# Values estimated by a neural network (not simulated directly)

We ran ML-r²SCAN on amorphous 87HfO2-9.3TiO2-3.6La2O3 (mol%) (remark: a learned potential made the glass) and found that its static dielectric constant ε0 is 20.2.
We ran ML-r²SCAN on amorphous 39.9La2O3-50.3SiO2-9.8MgO (mol%) (remark: a learned potential made the glass) and found that its static dielectric constant ε0 is 16.6.
When amorphous 50.4In2O3-22ZnO-20.5SnO2-7.1Ga2O3 (mol%) is calculated with ML-r²SCAN (remark: a learned potential made the glass), the static dielectric constant ε0 is 15.4.
When amorphous Al76Si24 oxynitride with 10% N is calculated with ML-r²SCAN (remark: a learned potential made the glass), the static dielectric constant ε0 is 7.8.
We ran ML-r²SCAN on amorphous As26Sb14In9Se51 (remark: a learned potential made the glass) and found that its static dielectric constant ε0 is 19.5.
When amorphous 36.1Y2O3-59.9SiO2-4.1TiO2 (mol%) is calculated with ML-r²SCAN (remark: a learned potential made the glass), the static dielectric constant ε0 is 11.9.
When amorphous 24.7Ga2O3-42.5SnO2-12.3In2O3-20.5ZnO (mol%) is calculated with ML-r²SCAN (remark: a learned potential made the glass), the static dielectric constant ε0 is 13.9.
When amorphous 28.3Y2O3-26Ta2O5-42.5HfO2-3.1La2O3 (mol%) is calculated with ML-r²SCAN (remark: a learned potential made the glass), the static dielectric constant ε0 is 19.6.
When amorphous Ag30Ge13S57 is calculated with ML-r²SCAN (remark: a learned potential made the glass), the static dielectric constant ε0 is 12.9.
When amorphous 64.6SnO2-22In2O3-7.3SiO2-6.1MgO (mol%) is calculated with ML-r²SCAN (remark: a learned potential made the glass), the static dielectric constant ε0 is 14.5.
We ran ML-r²SCAN on amorphous Al0.74Sc0.26O1.147N0.235 (remark: a learned potential made the glass) and found that its static dielectric constant ε0 is 11.7.
We ran ML-r²SCAN on amorphous 43.9La2O3-56.1SrO (mol%) (remark: a learned potential made the glass) and found that its static dielectric constant ε0 is 20.4.
When amorphous 61.7HfO2-31.9ZrO2-6.4Al2O3 (mol%) is calculated with ML-r²SCAN (remark: a learned potential made the glass), the static dielectric constant ε0 is 19.5.
When amorphous Al55Mg33Sr12 oxide is calculated with ML-r²SCAN (remark: a learned potential made the glass), the static dielectric constant ε0 is 9.3.
We ran ML-r²SCAN on amorphous Si0.7Al0.22Ba0.08O1.207N0.402 (remark: a learned potential made the glass) and found that its static dielectric constant ε0 is 6.85.
We ran ML-r²SCAN on amorphous 47SrO-38SiO2-15CaO (mol%) (remark: a learned potential made the glass) and found that its static dielectric constant ε0 is 10.3.